Machine-learning estimates, not calculations

At the ML-r2SCAN+rVV10 level, Ti$_3$InN(100) covered by ZrN(100) shows an ideal work of separation (W$_{sep}$) of 2.41 J m-2.
According to ML-r2SCAN+rVV10, Co$_2$Si(100) covered by Th(111) has an ideal work of separation (W$_{sep}$) of 4.52 J m-2.
At the ML-r2SCAN+rVV10 level, CaNb$_2$O$_4$(010) covered by Li$_2$PdO$_2$(011) shows an ideal work of separation (W$_{sep}$) of 1.3 J m-2.
According to ML-r2SCAN+rVV10, CoSi(111) covered by Tm(0001) has an ideal work of separation (W$_{sep}$) of 4.43 J m-2.
According to ML-r2SCAN+rVV10, RbHoS$_2$(0001) covered by MnTe(0001) has an ideal work of separation (W$_{sep}$) of 0.32 J m-2.
At the ML-r2SCAN+rVV10 level, SrMg$_2$N$_2$(0001) covered by ZnTe(100) shows an ideal work of separation (W$_{sep}$) of 0.9 J m-2.
At the ML-r2SCAN+rVV10 level, Pbam Y4C5(100) on P63/mmc Mg(10-10) shows an ideal work of separation (W$_{sep}$) of 1.04 J m-2.
At the ML-r2SCAN+rVV10 level, SnWO$_4$(010) covered by LaGaO$_3$(110) shows an ideal work of separation (W$_{sep}$) of 0.93 J m-2.
According to ML-r2SCAN+rVV10, CaZn$_2$As$_2$(0001) covered by monoclinic HfZrO$_4$(001) [ferroelectric hafnia (100)] has an ideal work of separation (W$_{sep}$) of 0.99 J m-2.
According to ML-r2SCAN+rVV10, Fm-3m LaH2(111) on Pnma Fe3C(110) has an ideal work of separation (W$_{sep}$) of 1.81 J m-2.
At the ML-r2SCAN+rVV10 level, TaB(001) covered by TiTc(111) shows an ideal work of separation (W$_{sep}$) of 5.07 J m-2.
According to ML-r2SCAN+rVV10, Pnnm RuP2(010) on Fd-3m Mg2GeO4(111) has an ideal work of separation (W$_{sep}$) of 2.13 J m-2.
According to ML-r2SCAN+rVV10, Ti$_2$GaC(0001) covered by TaP(001) has an ideal work of separation (W$_{sep}$) of 4.72 J m-2.
According to ML-r2SCAN+rVV10, Sr$_2$GeSe$_4$(100) covered by PbS(110) has an ideal work of separation (W$_{sep}$) of 0.65 J m-2.
At the ML-r2SCAN+rVV10 level, Pt(111) covered by V(110) shows an ideal work of separation (W$_{sep}$) of 6.67 J m-2.
According to ML-r2SCAN+rVV10, TiNiSn(110) covered by Co$_2$MnGa(110) (remark: this method failed a lab check: work of separation) has an ideal work of separation (W$_{sep}$) of 4.29 J m-2.
According to ML-r2SCAN+rVV10, HfSi$_2$(010) covered by BaPd(010) has an ideal work of separation (W$_{sep}$) of 1.6 J m-2.
At the ML-r2SCAN+rVV10 level, Si-terminated Ti$_3$SiC$_2$(0001) covered by Zn(0001) (remark: this method has passed no lab check, and failed one on pairs that react) shows a separation work of 1.71 J m-2.
According to ML-r2SCAN+rVV10, ZrB$_2$(10$\bar{1}$1) covered by TaP(103) has an ideal work of separation (W$_{sep}$) of 2.81 J m-2.
At the ML-r2SCAN+rVV10 level, Pbca ZnSb(010) on P4/nmm LaOCl(001) shows an ideal work of separation (W$_{sep}$) of 0.18 J m-2.
According to ML-r2SCAN+rVV10, Li$_2$Te(111) covered by Gd$_2$BiO$_2$(001) (remark: this method failed a lab check: work of separation) has an ideal work of separation (W$_{sep}$) of 0.79 J m-2.
According to ML-r2SCAN+rVV10, Y$_2$BiO$_2$(001) covered by PtGe$_2$(110) has an ideal work of separation (W$_{sep}$) of 2.35 J m-2.
According to ML-r2SCAN+rVV10, Cmcm NiB(010) on R-3m Ba3As2O8(0001) (remark: this method failed a lab check: work of separation) has an ideal work of separation (W$_{sep}$) of 0.4 J m-2.
According to ML-r2SCAN+rVV10, LiPd(10$\bar{1}$1) covered by ScRh$_3$(111) has an ideal work of separation (W$_{sep}$) of 3 J m-2.